Approximate values from a learned model for possibly hypothetical materials (not first-principles results):

Ge₄Al [I4/m], (121) face by ML-RPBE → adsorption energy of CO by RPBE -0.44 eV
TiMoN₂ [Pmm2], (010) face by ML-RPBE → adsorption energy of O by RPBE -1.44 eV
silver gallium selenide [I4̄2d], (110) face by an ML model of the study of adsorption in HSE06+D4 (starting from r2SCAN's structures) → adsorption energy of CO by HSE06+D4 -0.31 eV
zirconium tin carbide [P6₃/mmc], (0001) face by an ML model of the study of adsorption in HSE06+D4 (starting from r2SCAN's structures) → adsorption energy of H by HSE06+D4 -1.71 eV
bcc chromium, (111) face by ML-RPBE → adsorption energy of C by RPBE 1.24 eV
LiGe₂ [Cmcm], (111) face by an ML model of the study of adsorption in HSE06+D4 (starting from r2SCAN's structures) → adsorption energy of H by HSE06+D4 -0.07 eV
MgZr6Zn2 [C2/m], (001) surface by an ML model of the study of adsorption in HSE06+D4 (starting from r2SCAN+rVV10's structures) → adsorption energy of O by HSE06+D4 -3.03 eV
BaTi2Ir2 [I4/mmm], (101) surface by ML-RPBE → adsorption energy of H by RPBE -0.60 eV
Ni₂TiSn [Fm3̄m], (110) face by ML-RPBE → adsorption energy of Cl by RPBE -1.77 eV
Sr₂Pd₆SnP [R3̄m], (0001) face by ML-RPBE → adsorption energy of O by RPBE 0.27 eV
MoZr₂C₃ [P3̄m1], (101̄2) face by an ML model of the study of adsorption in HSE06+D4 (starting from r2SCAN's structures) → adsorption energy of OH by HSE06+D4 -0.57 eV
CaNi₂Ga₂ [Fddd], (111) face by ML-RPBE → adsorption energy of H by RPBE -0.39 eV
NaCuIn2Te4 [I-4], (101) surface by ML-BEEF-vdW, on RPBE's structures → adsorption energy of H by BEEF-vdW 0.51 eV
TiCu₄Al [P3m1], (112̄2) face by ML-r²SCAN → adsorption energy of F by r2SCAN -2.04 eV
Zr2VAgN [P4/mmm], (101) surface by ML-r²SCAN → adsorption energy of CH3 by r2SCAN -0.38 eV
Pd₂ZnGeTe₄ [I4̄2m], (001) face by ML-RPBE → adsorption energy of H by RPBE 0.37 eV